Estimates, from a fitted model

Summary
Fe0.17Ni0.83
ML-estimated stiffness coefficient C44: 105 GPa